This document contains no calculations or measurements, only machine-learned estimates of what each named method would give. Some random noise has been added.

Checked the ML-predicted r2SCAN bulk-to-interface segregation energy for an extra Co atom between lattice sites sitting between the HfGe (FeB type) film and the Si(111) surface (remark: an idealized interface) and got about -2.95 eV.
This section concerns AuSn on Si(110) with a single Mn interstitial at the interface (remark: an idealized interface), whose interface segregation energy in ML-predicted r2SCAN is -1.2 eV.
For Ir(111) deposited over 10.2 atoms/nm² of Mg on In2O3(0001) (corundum structure) (remark: not checked against measurements), the interfacial work of separation (both surfaces relaxed, impurity retained by the one that binds it more strongly) at the ML-predicted r2SCAN level of theory is about 2.0 J/m2.
The predicted bulk-to-interface segregation energy for In substituting for Si at the interface that SiGe(001) forms with ZrGe2 (C49) (remark: an idealized interface), using ML-predicted r2SCAN, is about -1.4 eV.
System: a layer of Ru(0001) on a substrate of rhombohedral perovskite-type LaAlO3(10-10) with S at 14.3 atoms per nm² sandwiched between them (remark: this method failed a lab check: a work of adhesion's change between two substrates); functional: ML-predicted r2SCAN+rVV10; work of separation (relaxed, with the impurity staying on whichever surface gives the lower energy): 0.4 J/m2.
In the ML-predicted r2SCAN description of a film of Pb(001) on TaSi2(11-21) (C40 structure) with an amount of Cl equivalent to 0.40 ML at the interface (remark: not checked against measurements), the relaxed separation energy per unit area is 0.4 J/m2.
Note that the ML-predicted HSE06 neutral-interstitial binding energy for the defect in silicon made by adding interstitial Ni to the P3V cluster is 3.0 eV.
The entry for an interstitial C atom at the interface of NbIr (relaxed from COD 2310164) on Si(110) (remark: an idealized interface) records the ML-predicted r2SCAN segregation energy (final minus initial energy as the dopant leaves the semiconductor interior for the best interface site) as about -3.3 eV.
